Task: estimate the ML-r2SCAN+rVV10 result for Br4 Fe1 H10 N2 Zn6 (P2_1/m).
Answer: estimated electronic band gap 1.41 eV